These calculated values have been blurred a little, so none is exact

Calculations on an In–Sn defect pair (In$_{Si}$–Sn$_{Si}$) in c-silicon with approximate HSE06 yield a binding energy (positive if they attract) (between neutral defects) of 0.22 eV. With approximate HSE06, we obtain for an Al–Al defect pair (Al$_{B}$–Al$_{B}$) in h-boron nitride (remark: Al_B–Al_B(0) has rearranged away from the named sites) a binding energy (positive if they attract) (Al_B(0) + Al_B(0) → Al_B–Al_B(0)) of 1.07 eV. Calculations on a Si–vacancy defect pair (Si$_{Ga}$–V$_{Ga}$) in hexagonal gallium(III) nitride with approximate HSE06 yield a binding energy (positive if they attract) (Si_Ga(+1) + v_Ga(-2) → Si_Ga–v_Ga(-1)) of 1.07 eV. Calculations on a N–H defect pair (N$_{O}$–H$_{i}$) in baddeleyite-type hafnia with approximate HSE06 (remark: the host may rearrange around N_O–H_i(+6); N_O–H_i(+6) may not be converged; N_O(+5) may not be converged) yield a binding energy (positive if they attract) (N_O(+5) + H_i(+1) → N_O–H_i(+6)) of -1.09 eV. Calculations on a Cl–Nb defect pair (Cl$_{O}$–Nb$_{Zr}$) in monoclinic zirconium dioxide with approximate HSE06 yield a binding energy (positive if they attract) (between neutral defects) of 0.99 eV. With approximate HSE06, we obtain for a Mg–Zn defect pair (Mg$_{In}$–Zn$_{In}$) in bixbyite indium(III) oxide a binding energy (positive if they attract) (Fermi level at mid-gap) of 0.8 eV. Calculations on a Cd–Cd defect pair (Cd$_{Ga}$–Cd$_{Ga}$) in zinc-blende gallium(III) phosphide (F$\bar{4}$3m) with approximate HSE06 yield a binding energy (positive if they attract) (between neutral defects) of 0.21 eV. Calculations on a vacancy–Li defect pair (V$_{Ge}$–Li$_{i}$) in diamond-cubic germanium (Fd$\bar{3}$m) with approximate HSE06 (remark: the atom fills the vacancy) yield a binding energy (positive if they attract) (between neutral defects) of 1.44 eV. Calculations on a Mg–Mg defect pair (Mg$_{Ti}$–Mg$_{Ti}$) in rutile (titania) with approximate HSE06 (remark: sensitive to the host's soft mode; Mg_Ti–Mg_Ti(-4) may not be converged) yield a binding energy (positive if they attract) (Fermi level at mid-gap) of 0.07 eV. Calculations on a Ga–Ti defect pair (Ga$_{Si}$–Ti$_{Si}$) in 4H-silicon carbide with approximate HSE06 yield a binding energy (positive if they attract) (Fermi level at the conduction band's bottom) of 0.28 eV. With approximate HSE06, we obtain for a Sr–Ta defect pair (Sr$_{Hf}$–Ta$_{Hf}$) in HZO (Pc) (alloy with ordered site occupancy) (remark: the host may rearrange around Sr_Hf–Ta_Hf(+2); the host may rearrange around Sr_Hf(+1)) a binding energy (positive if they attract) (Sr_Hf(+1) + Ta_Hf(+1) → Sr_Hf–Ta_Hf(+2)) of -0.47 eV. Calculations on a F–F defect pair (F$_{O}$–F$_{O}$) in quartz (silicon dioxide) (P3$_2$21) with approximate HSE06 yield a binding energy (positive if they attract) (F_O(-1) + F_O(-1) → F_O–F_O(-2)) of -0.39 eV. With approximate HSE06, we obtain for an Al–C defect pair (Al$_{Ga}$–C$_{O}$) in beta-gallium(III) oxide a binding energy (positive if they attract) (Al_Ga(0) + C_O(-1) → Al_Ga–C_O(-1)) of -0.73 eV. With approximate HSE06, we obtain for a C–O defect pair (C$_{N}$–O$_{N}$) in β-silicon nitride (remark: C_N–O_N(-2) has rearranged away from the named sites; the host may rearrange around C_N–O_N(-2); the host may rearrange around O_N(-1)) a binding energy (positive if they attract) (C_N(-1) + O_N(-1) → C_N–O_N(-2)) of -0.27 eV. With approximate HSE06, we obtain for a Hf–vacancy defect pair (Hf$_{Al}$–V$_{Al}$) in wurtzite aluminum nitride (remark: v_Al can rearrange into a lower defect) a binding energy (positive if they attract) (Hf_Al(+1) + v_Al(+1) → Hf_Al–v_Al(+2)) of -0.49 eV.